Estimates, from a fitted model

Columns: ML-estimated Debye temperature θ_D [K]; ML-estimated highest phonon frequency ω_max [cm⁻¹]
Cd0.16Mn0.84Te [F-43m], 160, 200
CaCo2IrC2O9, 400, 1400
Zr2Ni0.49Fe0.51, 240, 220
Ag0.9Pd0.1Te2, 170, 160
Rb2GeAs2, 160, 300
TaTlSe2, 140, 240
Al0.1Te2Pd0.9, 210, 230
ErCd0.9Mg0.1Ga, 280, 220
Nb0.3Mo0.7B2, 740, 860
LaAl4CoSi2, 470, 420
MnSn2B4F18, 250, 1000
AlB2Ni2, 590, 780
AlGa5P6 [Cmmm], 440, 440
Au0.36Pd0.64Te2, 190, 180
MgHfO3 [R-3], 510, 690
Ni4Sb7.81Sn4.19, 240, 210